crystal & functional & remark & formation energy per atom (E_form) [eV per atom] \\
\hline
amorphous Nb11.7Si7.8Al7.5Hf5.5O67.4 & ML-r2SCAN+rVV10 & a learned potential made the glass & -3.08 \\
amorphous La15.8Ga9.4Si6.1W4.7O64 & ML-r2SCAN+rVV10 & a learned potential made the glass & -3.01 \\
amorphous Ti51N32H12P5 at 2.475 g/cm³ & ML-r2SCAN+rVV10 & a learned potential made the glass & -1.25 \\
amorphous iron-zirconium-boron (61 at.% Fe, 6 at.% Zr and 33 at.% B) & ML-r2SCAN & a learned potential made the glass & -0.07 \\
amorphous Ga21.8Ge12.9Zr2.2O63 & ML-r2SCAN+rVV10 & a learned potential made the glass & -1.98 \\
amorphous Sn24.3Ga6.7In4.2O64.9 & ML-r2SCAN+rVV10 & a learned potential made the glass & -1.79 \\
amorphous arsenic-antimony-selenium (40 at.% As, 15 at.% Sb and 45 at.% Se) & ML-r2SCAN+rVV10 & a learned potential made the glass & -0.04 \\
amorphous Al27.3Mg6.8Hf6O59.8 & ML-r2SCAN+rVV10 & a learned potential made the glass & -3.28 \\
amorphous manganese-titanium-nitrogen (65 at.% Mn, 15 at.% Ti and 20 at.% N) & ML-r2SCAN & a learned potential made the glass & -0.25 \\
amorphous hafnium-tungsten-boron (51 at.% Hf, 47 at.% W and 2 at.% B) & ML-r2SCAN & a learned potential made the glass & 0.21 \\
amorphous W51Si49 oxynitride with 24% N & ML-r2SCAN+rVV10 & a learned potential made the glass & -2.15 \\
amorphous gallium-tellurium-selenium (30 at.% Ga, 26 at.% Te and 44 at.% Se) & ML-r2SCAN+rVV10 & a learned potential made the glass & -0.37 \\
amorphous Ge16.7Ta14.2O69 & ML-r2SCAN+rVV10 & a learned potential made the glass & -2.36 \\
amorphous Mn55B28Co17 & ML-r2SCAN & a learned potential made the glass & -0.02 \\
amorphous Si20.8Ta10.7O68.5 & ML-r2SCAN+rVV10 & a learned potential made the glass & -2.97 \\
amorphous W71Ta29 & ML-r2SCAN & a learned potential made the glass & 0.31 \\
amorphous Si46Hf40S14 & ML-r2SCAN+rVV10 & a learned potential made the glass & -0.66 \\
amorphous tungsten-zirconium-boron (59 at.% W, 30 at.% Zr and 11 at.% B) & ML-r2SCAN & a learned potential made the glass & 0.20 \\
amorphous germanium-arsenic-selenium (17 at.% Ge, 43 at.% As and 40 at.% Se) & ML-r2SCAN+rVV10 & a learned potential made the glass & -0.04 \\
amorphous Al25.2La15.7B2.6O39N17.5 & ML-r2SCAN+rVV10 & a learned potential made the glass & -2.74 \\
amorphous chromium-hafnium-cobalt-carbon (64 at.% Cr, 22 at.% Hf, 9 at.% Co and 5 at.% C) & ML-r2SCAN & a learned potential made the glass & 0.27 \\
amorphous Al32.4La7.6O60 & ML-r2SCAN+rVV10 & a learned potential made the glass & -3.35 \\
amorphous Ti56In7Te10Se27 & ML-r2SCAN+rVV10 & a learned potential made the glass & -0.69 \\
amorphous Si33.1Ca3.7O50N13.3 & ML-r2SCAN+rVV10 & a learned potential made the glass & -2.54 \\
amorphous arsenic-antimony-selenium (32 at.% As, 12 at.% Sb and 56 at.% Se) & ML-r2SCAN+rVV10 & a learned potential made the glass & -0.07 \\
amorphous iron-cobalt-nitrogen (79 at.% Fe, 6 at.% Co and 15 at.% N) & ML-r2SCAN & a learned potential made the glass & 0.06 \\
amorphous iron-tungsten-tantalum-phosphorus (64 at.% Fe, 12 at.% W, 5 at.% Ta and 19 at.% P) & ML-r2SCAN & a learned potential made the glass & -0.04 \\
amorphous Ta20.9Y10.8O68.4 & ML-r2SCAN+rVV10 & a learned potential made the glass & -3.32 \\
amorphous Zn38.1In5.7Al3.8O52.4 & ML-r2SCAN+rVV10 & a learned potential made the glass & -1.72 \\
amorphous iron-zirconium-boron (82 at.% Fe, 3 at.% Zr and 15 at.% B) & ML-r2SCAN & a learned potential made the glass & 0.05 \\
amorphous Zr13.3Al12.6Si7Ta2.1O64.9 & ML-r2SCAN+rVV10 & a learned potential made the glass & -3.31 \\
amorphous Zn19.5W11.2Ge5.4O63.9 & ML-r2SCAN+rVV10 & a learned potential made the glass & -1.92 \\